Wherever a method is named below, the value is a machine-learned estimate of what it would give, not a calculation or measurement. Some random noise has been added.

Density functional theory with ML-predicted HSE06 puts the binding energy (separated minus paired, all defects neutral) for Sb on the Si sublattice next to C at a site normally held by O in HfSiO4 at 4.5 eV.
As for Be substituting for Mg next to an empty Mg lattice site in rock-salt MgO (remark: all defects neutral), the defect-defect binding energy with ML-predicted HSE06 comes out at 1.0 eV.
We consider the Se-on-O substitution paired with a single Nb atom replacing Mg at nearest-neighbour distance in rock-salt MgO, for which the ML-predicted HSE06 binding energy (separated minus paired, all defects neutral) is 0.4 eV.
The association energy (energy released on pairing, with all species neutral) that ML-predicted HSE06 assigns to the nearest-neighbour configuration of the N interstitial and an interstitial vanadium atom in bulk hexagonal BN is about 3.7 eV.
Based on ML-predicted HSE06, the defect-pair binding energy for a pair of adjacent defects in rutile TiO2 comprising one Re atom in place of a host Ti atom and an extra Sc atom between lattice sites (remark: all defects neutral) is estimated at 1.8 eV.
For the binding energy for P on the O sublattice immediately neighbouring C at a site normally held by O in tetragonal SrTiO3 (remark: all defects neutral), the ML-predicted HSE06 value is about 2.7 eV.
Turning to a defect pair in fluorite CaF2 with Bi occupying one F site next to substitutional S on the F site, the ML-predicted HSE06 pair binding energy (neutral charge states, negative if unbound) amounts to 2.5 eV.
The short answer is that the ML-predicted HSE06 binding energy (energy released when two neutral defects form a neutral pair) for a defect pair in bulk 2H-MoS2 with substitutional F on the S site next to Mg substituting for Mo is 1.6 eV.
